Nb2O5 (100)–Re (0001) interface by ML-r2SCAN+rVV10 with HSE06 band edges => n-type Schottky barrier height 0.7 eV